Machine-learning estimates, not calculations

| Compound | Theory | Work of separation [J/m²] |
|---|---|---|
| film of cubic HfB₁₂(110) on tetragonal Fe₂B(001) | surrogate r2SCAN+rVV10 | 4.8 |